Properties predicted by machine learning for possibly hypothetical materials.

[ML-r²SCAN] BiO2 in P-1 (remark: without LO-TO splitting): maximum zone-center phonon frequency (no LO-TO splitting) = 664 cm-1
[ML-r²SCAN+rVV10] ScIn3SiNiTe8 in P-1 (remark: without LO-TO splitting): maximum zone-center phonon frequency (no LO-TO splitting) = 393 cm-1
[ML-r²SCAN] LaS2 in P4_2/m (remark: without LO-TO splitting): maximum zone-center phonon frequency (no LO-TO splitting) = 411 cm-1
[ML-r²SCANh] Ba2PbO3 in P-1 (remark: without LO-TO splitting): maximum zone-center phonon frequency (no LO-TO splitting) = 542 cm-1
[ML-r²SCAN] Au3PS3 in P1 (remark: without LO-TO splitting): maximum zone-center phonon frequency (no LO-TO splitting) = 528 cm-1
[ML-HSE06] KTbSb2PtO8 in C2/m (remark: without LO-TO splitting): maximum zone-center phonon frequency (no LO-TO splitting) = 787 cm-1
[ML-r²SCANh] ZnAlSbS in Pmn21 (remark: without LO-TO splitting): maximum zone-center phonon frequency (no LO-TO splitting) = 410 cm-1
[ML-r²SCAN+U+rVV10] Cs2KCeUBr9 in Fm-3m (remark: without LO-TO splitting): maximum zone-center phonon frequency (no LO-TO splitting) = 189 cm-1
[ML-r²SCAN+rVV10] Li4Ho3ScTe8 in P-3m1 (remark: without LO-TO splitting): maximum zone-center phonon frequency (no LO-TO splitting) = 273 cm-1
[ML-r²SCAN] Y3AsO7 in Cmcm (remark: without LO-TO splitting): maximum zone-center phonon frequency (no LO-TO splitting) = 780 cm-1
[ML-r²SCAN] Sc2GaO4 in R3m (remark: without LO-TO splitting): maximum zone-center phonon frequency (no LO-TO splitting) = 676 cm-1
[ML-r²SCAN+rVV10] ordered TlSi2Se1.5S1.5 in P-1 (remark: without LO-TO splitting): maximum zone-center phonon frequency (no LO-TO splitting) = 563 cm-1
[ML-r²SCANh] ordered Ca0.25Ba0.75TiO3 in R3 (remark: without LO-TO splitting): maximum zone-center phonon frequency (no LO-TO splitting) = 806 cm-1
[ML-r²SCAN+rVV10] Ba2CuInS4 in P-3m1 (remark: without LO-TO splitting): maximum zone-center phonon frequency (no LO-TO splitting) = 325 cm-1
[ML-r²SCAN] V2WMo2 in R-3m (remark: without LO-TO splitting): maximum zone-center phonon frequency (no LO-TO splitting) = 313 cm-1
[ML-r²SCANh] K3Pr9Nb2Pd3O23 in P42/mmc (remark: without LO-TO splitting): maximum zone-center phonon frequency (no LO-TO splitting) = 806 cm-1
[ML-r²SCANh] Y4Mg3Ti4HgTe2O16 in P-1 (remark: without LO-TO splitting): maximum zone-center phonon frequency (no LO-TO splitting) = 776 cm-1
[ML-r²SCAN+rVV10] RbAuBr4 in P2_1/c (remark: without LO-TO splitting): maximum zone-center phonon frequency (no LO-TO splitting) = 248 cm-1
[ML-r²SCAN] VO(NbO4) in Pnma (remark: without LO-TO splitting): maximum zone-center phonon frequency (no LO-TO splitting) = 1059 cm-1
[ML-r²SCAN] La10Hf4MnAl2Pd3 in Imma (remark: without LO-TO splitting): maximum zone-center phonon frequency (no LO-TO splitting) = 199 cm-1
[ML-r²SCAN+U] Zn2SiO4 in Pbca (remark: without LO-TO splitting): maximum zone-center phonon frequency (no LO-TO splitting) = 1006 cm-1
[ML-r²SCAN] CaNa2Sb4O12 in P4/nbm (remark: without LO-TO splitting): maximum zone-center phonon frequency (no LO-TO splitting) = 825 cm-1
[ML-r²SCAN] P2O5 in Pnma (remark: without LO-TO splitting): maximum zone-center phonon frequency (no LO-TO splitting) = 1410 cm-1
[ML-r²SCANh] Na2MnVSi5S5 in Cmc2_1 (remark: without LO-TO splitting): maximum zone-center phonon frequency (no LO-TO splitting) = 550 cm-1